These calculated values have been blurred a little, so none is exact.

Within the approximate HSE06 (Ansatz, on a learned potential's structure, coarse mesh) approximation, the GB segregation energy E$_{seg}$ per defect for a Σ = 7 (123) boundary in Rh with O inserted into interstice 2 takes the value -0.3 eV.
For the electron barrier from Si$_{0.0625}$Ge$_{0.9375}$ into Si$_{0.59375}$Ge$_{0.40625}$ for Si0.0625Ge0.9375/Si0.59375Ge0.40625 on Si0.125Ge0.875(001), the approximate HSE06 + SOC value is -0.6 eV.
When Be on B's site next to a vacancy of B in cubic BAs (F-43m) is treated with approximate HSE06 hybrid DFT, the (-2/-1) defect level above the top of the valence band is about 0.80 eV.
As for 3C-SiC(001) contacted by ScCu$_{2}$Ga (remark: this method failed its lab check), the Schottky barrier height for electrons with approximate r²SCAN with HSE06 band edges comes out at about 0.53 eV.
[approximate r²SCAN with HSE06 band edges] The Schottky barrier height for electrons for H-terminated diamond(111) contacted by YIn (remark: this method failed its lab check) is about 2.8 eV.
Method: approximate r²SCAN+rVV10; property: ideal work of separation (unrelaxed); structure: GaSe monolayer contacted by Mg(0001); value: about 0.05 J/m^2.
Within the approximate HSE06 hybrid DFT approximation, the metastable (-2/-1) defect level above the top of the valence band for the chlorine-tantalum pair (ClO–TaZr) in monoclinic ZrO$_{2}$ (P2$_{1}$/c) takes the value 5.54 eV.
System: 4H-SiC(0001) contacted by VSn$_{2}$ (remark: this method failed its lab check); functional: approximate r²SCAN with HSE06 band edges; Schottky barrier height for holes: about 2.5 eV.
Property: GB segregation energy E$_{seg}$ per defect; system: a Σ27(115) copper grain boundary with sulfur replacing the host atom at the spacious site in a cell enlarged by a factor of 2; approximate r²SCAN (Ansatz, on a learned potential's structure, mesh ang: 32) value: -0.55 eV.
Approximate PBE0 puts the pair binding energy (positive means attraction) for C$_{\mathrm{N}}^{+4}$ + v$_{\mathrm{Al}}^{+1}$ ⇌ (C$_{\mathrm{N}}$-v$_{\mathrm{Al}}$)$^{+5}$ for the carbon-vacancy pair (CN–VAl) in 2H-AlN (remark: C_N–v_Al(+5) can rearrange into a lower defect; C_N–v_Al(+5) may not be converged; C_N–v_Al can rearrange into a lower defect; C_N(+4) may not be converged; v_Al can rearrange into a lower defect) at 7.03 eV.
The table lists the approximate HSE06 hybrid DFT pair binding energy (positive means attraction) for Fermi level at the host's own trapped hole's level for the carbon-silicon pair (CO–SiHf) in monoclinic HfO$_{2}$ (remark: C_O–Si_Hf(+6) has rearranged away from the named sites; C_O–Si_Hf(+6) may not be converged; the host may rearrange around C_O(+6); C_O(+6) may not be converged) as about 2.3 eV.
The short answer is that the approximate r2SCAN meta-GGA energy difference ΔE for Si-site substitution in the first Si atomic layer, measured from the main interface site for Zn replacing Ge or Si at the interface between Si$_{0.5}$Ge$_{0.5}$ and the Si(110) substrate (1.19×10¹⁴ per cm²) (remark: the alloy is an ordered stand-in) is 0.2 eV.
